crystal	space group	case	theory	formation energy E$_{f}$ [eV]
In$_{2}$GeTe	I$\bar{4}$2d, tetragonal	neutral Ge vacancy (V$_\text{Ge}$), Ge-rich	ML-r2SCAN+rVV10	1.79
Ti$_{2}$ZnPd	P4/mbm, tetragonal	neutral Pd vacancy (V$_\text{Pd}$), Pd-rich	ML-r²SCAN	2.61
HfAu2Pt	P4/mmm	neutral Au vacancy, Au-rich	ML-r²SCAN	0.71
Y$_{8}$Ag$_{4}$Ga$_{3}$Sn	Pm$\bar{3}$m, cubic	neutral Ga vacancy (V$_\text{Ga}$), Ga-rich	ML-GGA-PBEsol	2.35
ordered KIn$_{0.5}$Ga$_{0.5}$Sn$_{2}$	I$\bar{4}$2d, tetragonal	neutral Sn vacancy (V$_\text{Sn}$), Sn-rich	ML-r²SCAN	1.41
Sm$_{4}$TaN$_{5}$	C2/m, monoclinic	neutral Sm vacancy (V$_\text{Sm}$), Sm-rich	ML-r²SCAN	2.84
Sr$_{2}$PdHfO$_{6}$	Fm$\bar{3}$m, cubic	neutral O vacancy (V$_\text{O}$), O-rich	ML-r²SCAN	2.97
Ge$_{3}$P$_{7}$Se$_{3}$	P2$_{1}$, monoclinic	neutral Se vacancy (V$_\text{Se}$), Se-rich	ML-r2SCAN+rVV10	1.26
ScIn$_{8}$Bi$_{7}$Te$_{24}$	P$\bar{1}$, triclinic	neutral In vacancy (V$_\text{In}$), In-rich	ML-r2SCAN+rVV10	2.17
Ti$_{4}$Ga$_{3}$	P6/mmm, hexagonal	neutral Ti vacancy (V$_\text{Ti}$), Ti-rich	ML-r²SCAN	2.23
As$_{2}$WO$_{8}$	Cm, monoclinic	neutral O vacancy (V$_\text{O}$), O-rich	ML-r²SCAN	1.31
Sr$_{2}$VMoO$_{6}$	Pmmm, orthorhombic	neutral O vacancy (Vac$_\text{O}$), O-rich	ML-r²SCAN	5.00
InOCl	Fddd	neutral O vacancy, O-rich	ML-r²SCAN	4.27
MgCe$_{4}$As$_{5}$	Immm, orthorhombic	neutral As vacancy (V$_\text{As}$), As-rich	ML-r²SCAN	3.15
Zr$_{2}$W$_{10}$N$_{13}$	Pmm2, orthorhombic	neutral N vacancy (V$_\text{N}$), N-rich	ML-r²SCAN	1.15
Ti25Mo5N29	P4	neutral N vacancy, N-rich	ML-r²SCAN	0.63